compound; functional; remark; ρ [g/cm³]
amorphous Zn57Si17H14Ge12 oxide; ML-r²SCAN+rVV10; a learned potential made the glass; 4.5
non-crystalline La–Zr–Hf–O–N (18.3 at.% La, 11.7 at.% Zr, 9 at.% Hf, 45.8 at.% O and 15.3 at.% N); ML-r²SCAN+rVV10; a learned potential made the glass; 6.7
non-crystalline Hf–Sc–Nb–Si–O (13.5 at.% Hf, 9.4 at.% Sc, 7.4 at.% Nb, 3.4 at.% Si and 66.3 at.% O); ML-r²SCAN+rVV10; a learned potential made the glass; 6.2
a-WCrB (atomic ratio W:Cr:B = 59:5:36); ML-r2SCAN; a learned potential made the glass; 15.7
non-crystalline Hf–La–O–N (34.7 at.% Hf, 2.6 at.% La, 41.4 at.% O and 21.3 at.% N); ML-r²SCAN+rVV10; a learned potential made the glass; 9.7
a-ZrFeB (atomic ratio Zr:Fe:B = 40:37:23); ML-r2SCAN; a learned potential made the glass; 6.7
non-crystalline YTeSe (atomic ratio Y:Te:Se = 25:22:53); ML-r²SCAN+rVV10; a learned potential made the glass; 5.2
non-crystalline Hf–Zr–Si–O–N (28 at.% Hf, 6.2 at.% Zr, 2.2 at.% Si, 45.2 at.% O and 18.4 at.% N); ML-r²SCAN+rVV10; a learned potential made the glass; 8.8
a-MoTaB (atomic ratio Mo:Ta:B = 53:29:18); ML-r2SCAN; a learned potential made the glass; 11.7
non-crystalline GeTeSe (atomic ratio Ge:Te:Se = 41:18:41); ML-r²SCAN+rVV10; a learned potential made the glass; 4.8
non-crystalline B33.7Sn2.7Si1.6In1.2O60.9; ML-r²SCAN+rVV10; a learned potential made the glass; 2.4
amorphous Zr44Ni49P7; ML-r2SCAN; a learned potential made the glass; 7.5
non-crystalline B–Al–Si–Mg–O (12.4 at.% B, 12.4 at.% Al, 8 at.% Si, 7.2 at.% Mg and 60.2 at.% O); ML-r²SCAN+rVV10; a learned potential made the glass; 2.5
a-FeTaB (atomic ratio Fe:Ta:B = 72:15:13); ML-r2SCAN; a learned potential made the glass; 9.6
non-crystalline Al–Hf–Ba–O–N (28.2 at.% Al, 8.2 at.% Hf, 4.5 at.% Ba, 51.5 at.% O and 7.7 at.% N); ML-r²SCAN+rVV10; a learned potential made the glass; 4.9
non-crystalline GeAsSe (atomic ratio Ge:As:Se = 25:4:71); ML-r²SCAN+rVV10; a learned potential made the glass; 4.1
amorphous Ba79Zr21 oxide; ML-r²SCAN+rVV10; a learned potential made the glass; 5.4
non-crystalline Ti–Sc–Si–O–N (32.6 at.% Ti, 3.3 at.% Sc, 1.1 at.% Si, 44.1 at.% O and 18.9 at.% N); ML-r²SCAN+rVV10; a learned potential made the glass; 4.1
non-crystalline Sn–Zr–Mg–O (23.7 at.% Sn, 7.6 at.% Zr, 3.1 at.% Mg and 65.6 at.% O); ML-r²SCAN+rVV10; a learned potential made the glass; 6.1
amorphous In58Al42 oxide; ML-r²SCAN+rVV10; a learned potential made the glass; 5.5
non-crystalline GeTeS (atomic ratio Ge:Te:S = 27:31:42); ML-r²SCAN+rVV10; a learned potential made the glass; 3.9
amorphous Ge50Se34Te16; ML-r²SCAN+rVV10; a learned potential made the glass; 5.0
non-crystalline GeSbSe (atomic ratio Ge:Sb:Se = 12:74:14); ML-r²SCAN+rVV10; a learned potential made the glass; 5.9
non-crystalline Zr–Al–Ta–O (17.4 at.% Zr, 10.9 at.% Al, 5.8 at.% Ta and 65.8 at.% O); ML-r²SCAN+rVV10; a learned potential made the glass; 5.5